# Properties predicted by machine learning for real and hypothetical materials (not simulated directly)

Formula, Functional, Remark, Predicted Tauc-plot optical bandgap [eV]
amorphous Ge0.37Te0.13Se0.26S0.24, ML-r²SCAN with HSE06's shift, a learned potential made the glass; this method failed a lab check, 1.18
amorphous Zr61Ti26Pb13 oxide, ML-r²SCAN with HSE06's shift, a learned potential made the glass; this method failed a lab check, 4.06
amorphous Hf0.8Al0.12Zr0.08O1.94, ML-r²SCAN with HSE06's shift, a learned potential made the glass; this method failed a lab check, 5.44
a-Hf32.4Zn1.4O66.2, ML-r²SCAN with HSE06's shift, a learned potential made the glass; this method failed a lab check, 5.43
amorphous Hf42Ca31Y27 oxide, ML-r²SCAN with HSE06's shift, a learned potential made the glass; this method failed a lab check, 5.46
amorphous Hf45Zr36Mo10Si9 oxide, ML-r²SCAN with HSE06's shift, a learned potential made the glass; this method failed a lab check, 4.18
amorphous Li0.4In0.26Te0.19Se0.15, ML-r²SCAN with HSE06's shift, a learned potential made the glass; this method failed a lab check, 1.53
amorphous Si0.42Y0.3Al0.23B0.05O1.71, ML-r²SCAN with HSE06's shift, a learned potential made the glass; this method failed a lab check, 6.41
"amorphous aluminum hafnium oxynitride (Hf/(Al+Hf) = 0.33, N/(N+O) = 0.05)", ML-r²SCAN with HSE06's shift, a learned potential made the glass; this method failed a lab check, 5.23
amorphous Bi0.42Ge0.24Sb0.18Se0.16, ML-r²SCAN with HSE06's shift, a learned potential made the glass; this method failed a lab check, 0.44
amorphous Al0.88Nb0.09Ta0.03O1.62, ML-r²SCAN with HSE06's shift, a learned potential made the glass; this method failed a lab check, 4.54
amorphous Hf71Ba29 oxynitride with 18% N, ML-r²SCAN with HSE06's shift, a learned potential made the glass; this method failed a lab check, 3.93
amorphous B0.57Ti0.43O1.71, ML-r²SCAN with HSE06's shift, a learned potential made the glass; this method failed a lab check, 4.33
amorphous Ta0.57Ge0.31Al0.12O2.23, ML-r²SCAN with HSE06's shift, a learned potential made the glass; this method failed a lab check, 4.93
amorphous Hf51Zr32Nb17 oxide, ML-r²SCAN with HSE06's shift, a learned potential made the glass; this method failed a lab check, 4.45
amorphous Nb0.41Hf0.32Ba0.27O1.94, ML-r²SCAN with HSE06's shift, a learned potential made the glass; this method failed a lab check, 4.65
amorphous Ca0.54Si0.46O1.46, ML-r²SCAN with HSE06's shift, a learned potential made the glass; this method failed a lab check, 6.12
amorphous Al85Sr8B7 oxynitride with 6% N, ML-r²SCAN with HSE06's shift, a learned potential made the glass; this method failed a lab check, 5.37
amorphous Si0.63Zr0.37O2, ML-r²SCAN with HSE06's shift, a learned potential made the glass; this method failed a lab check, 5.77
amorphous Ga0.03As0.87S0.1, ML-r²SCAN with HSE06's shift, a learned potential made the glass; this method failed a lab check, 0.89
amorphous As19La62Se19, ML-r²SCAN with HSE06's shift, a learned potential made the glass; this method failed a lab check, 2.37
amorphous Y0.54Al0.46O1.5, ML-r²SCAN with HSE06's shift, a learned potential made the glass; this method failed a lab check, 5.60
"amorphous zirconium hafnium oxynitride (Hf/(Zr+Hf) = 0.41, N/(N+O) = 0.3)", ML-r²SCAN with HSE06's shift, a learned potential made the glass; this method failed a lab check, 3.44
amorphous Ti60P28N12 oxide, ML-r²SCAN with HSE06's shift, a learned potential made the glass; this method failed a lab check, 4.05